# Approximate values from a learned model for possibly hypothetical materials (not first-principles results)

Al(111)/Ca-terminated orthorhombic perovskite-type CaZrO3(010) interface by ML-r2SCAN+rVV10 with HSE06 band edges → E_c − E_F at the interface 0.95 eV
Tl(0001)/olivine-type BeAl2O4(100) interface by ML-r2SCAN+rVV10 with HSE06 band edges → E_c − E_F at the interface 4.76 eV
RuAl(110)/Al2O3(100) (β-gallia type) interface by ML-r2SCAN+rVV10 with HSE06 band edges → E_c − E_F at the interface 2.72 eV
Au(001) on CaMoO4(001) (scheelite structure) by ML-r2SCAN+rVV10 with HSE06 band edges → E_c − E_F at the interface 1.03 eV